compound & symmetry & system & method & remark & result \\
\hline
TaInO$_{4}$ & P2/c, monoclinic & $\mathrm{W_{Ta}}$ center & ML-DD-RSH-CAM & further charges may be stable & charge-state transition level (+/0) referenced to the VBM 4.48 eV \\
tetragonal Zr$_{3}$Ge(100)/tetragonal Nb$_{5}$Se$_{4}$(110) junction & - & - & ML-r²SCAN+rVV10 & this method failed a lab check & interface separation energy 2.29 J/m² \\